{"formula": "Im-3m Mo(110) on P3121 GaPO4(0001), fit 2", "xc": "ML-r2SCAN+rVV10", "remark": "this method failed a lab check", "work of separation [J/m²]": 2.5}
{"formula": "Fd-3m ZrMo2(111) on P-3m1 BaMg2Sb2(0001)", "xc": "ML-r2SCAN+rVV10", "remark": "this method failed a lab check", "work of separation [J/m²]": 2.5}
{"formula": "Au(111) [Fm-3m] grown on CoCr2O4(111) [Fd-3m]", "xc": "ML-r2SCAN+rVV10", "remark": "this method failed a lab check", "work of separation [J/m²]": 1.2}
{"formula": "Ag(111) [Fm-3m] grown on BaTiSi3O9(0001) [P-6c2]", "xc": "ML-r2SCAN+rVV10", "remark": "this method failed a lab check", "work of separation [J/m²]": 1.0}
{"formula": "Sr2Si(001) [Pnma] grown on InP(110) [F-43m]", "xc": "ML-r2SCAN+rVV10", "remark": "this method failed a lab check", "work of separation [J/m²]": 1.3}
{"formula": "LiB3O5(100) [Pna21] grown on CaS(100) [Fm-3m]", "xc": "ML-r2SCAN+rVV10", "remark": "this method failed a lab check", "work of separation [J/m²]": 0.6}
{"formula": "Fm-3m Mg2Ge(110) on P42/mnm SnO2(100)", "xc": "ML-r2SCAN+rVV10", "remark": "this method failed a lab check", "work of separation [J/m²]": 2.0}
{"formula": "IrAs3(100) [Im-3] grown on ScNiBi(110) [F-43m]", "xc": "ML-r2SCAN+rVV10", "remark": "this method failed a lab check", "work of separation [J/m²]": 2.1}
{"formula": "La2O2S(0001) [P-3m1] grown on GeS(100) [Pnma]", "xc": "ML-r2SCAN+rVV10", "remark": "this method failed a lab check", "work of separation [J/m²]": 0.6}
{"formula": "C2/c SrGa4O7(001) on P4/mmm CuAu(101)", "xc": "ML-r2SCAN+rVV10", "remark": "this method failed a lab check", "work of separation [J/m²]": 1.5}
{"formula": "Fe2O3(10-11) [R-3c] grown on Gd3Ga5O12(110) [Ia-3d]", "xc": "ML-r2SCAN+rVV10", "remark": "this method failed a lab check", "work of separation [J/m²]": 2.2}
{"formula": "Cmcm TaB(010) on R-3c InF3(11-20)", "xc": "ML-r2SCAN+rVV10", "remark": "this method failed a lab check", "work of separation [J/m²]": 3.1}
{"formula": "MnIr(112) [P4/mmm] grown on Ti5Si3(10-10) [P63/mcm]", "xc": "ML-r2SCAN+rVV10", "remark": "this method failed a lab check", "work of separation [J/m²]": 5.1}
{"formula": "Al2O3(01-12) [R-3c] grown on K2PtCl6(110) [Fm-3m]", "xc": "ML-r2SCAN+rVV10", "remark": "this method failed a lab check", "work of separation [J/m²]": 0.3}
{"formula": "Fm-3m Ar(111) on Fm-3m TiN(100)", "xc": "ML-r2SCAN+rVV10", "remark": "this method failed a lab check", "work of separation [J/m²]": 0.3}
{"formula": "I41/amd TiO2(101) on I-4 ZnIn2Te4(100)", "xc": "ML-r2SCAN+rVV10", "remark": "this method failed a lab check", "work of separation [J/m²]": 0.2}
{"formula": "Sn(101) [I41/amd] grown on LaCuO2(01-12) [R-3m]", "xc": "ML-r2SCAN+rVV10", "remark": "this method failed a lab check", "work of separation [J/m²]": 0.7}
{"formula": "Ni2In3(0001) [P-3m1] grown on ZnAs(001) [Pbca]", "xc": "ML-r2SCAN+rVV10", "remark": "this method failed a lab check", "work of separation [J/m²]": 1.2}
{"formula": "Ca2Al2O5(010) [Ima2] grown on CuGaS2(110) [I-42d]", "xc": "ML-r2SCAN+rVV10", "remark": "this method failed a lab check", "work of separation [J/m²]": 1.4}
{"formula": "MnF2(100) [P42/mnm] grown on LaRhO3(110) [Pnma]", "xc": "ML-r2SCAN+rVV10", "remark": "this method failed a lab check", "work of separation [J/m²]": 1.5}
{"formula": "P4/mmm CoPt(100) on P4/nmm ThOTe(001)", "xc": "ML-r2SCAN+rVV10", "remark": "this method failed a lab check", "work of separation [J/m²]": 1.5}
{"formula": "ScSb(100) [Fm-3m] grown on Ti3AlC(100) [Pm-3m]", "xc": "ML-r2SCAN+rVV10", "remark": "this method failed a lab check", "work of separation [J/m²]": 2.0}
{"formula": "Fd-3m LuRh2(110) on I4/mmm Ca4As2O(001), fit 2", "xc": "ML-r2SCAN+rVV10", "remark": "this method failed a lab check", "work of separation [J/m²]": 1.9}
{"formula": "P41212 SiO2(100) on R-3m BaIrF6(01-12)", "xc": "ML-r2SCAN+rVV10", "remark": "this method failed a lab check", "work of separation [J/m²]": 1.9}
{"formula": "MgI2(0001) [P-3m1] grown on PbSb2O6(10-11) [P-31m]", "xc": "ML-r2SCAN+rVV10", "remark": "this method failed a lab check", "work of separation [J/m²]": 0.2}
{"formula": "P41212 TeO2(110) on C2/c Nb2O5(100)", "xc": "ML-r2SCAN+rVV10", "remark": "this method failed a lab check", "work of separation [J/m²]": 0.7}
{"formula": "P4/nmm TaMoN(001) on Fm-3m MgO(100)", "xc": "ML-r2SCAN+rVV10", "remark": "this method failed a lab check", "work of separation [J/m²]": 1.5}
{"formula": "Cs2Se3(110) [Cmc21] grown on YF3(010) [Pnma]", "xc": "ML-r2SCAN+rVV10", "remark": "this method failed a lab check", "work of separation [J/m²]": 0.3}
{"formula": "HfZrO4(001) [P21] [ferroelectric hafnia (100)] grown on Mg2SiO4(100) [Pnma]", "xc": "ML-r2SCAN+rVV10", "remark": "this method failed a lab check", "work of separation [J/m²]": 1.5}
{"formula": "RuB2(001) [Pmmn] grown on SrZrO3(100) [Pm-3m]", "xc": "ML-r2SCAN+rVV10", "remark": "this method failed a lab check", "work of separation [J/m²]": 2.2}
{"formula": "SiO2(001) [P41212] grown on SiO2(10-10) [P3221]", "xc": "ML-r2SCAN+rVV10", "remark": "this method failed a lab check", "work of separation [J/m²]": 4.0}
{"formula": "I41/amd Mo2N(001) on I4/mmm Bi2O2Se(101)", "xc": "ML-r2SCAN+rVV10", "remark": "this method failed a lab check", "work of separation [J/m²]": 1.6}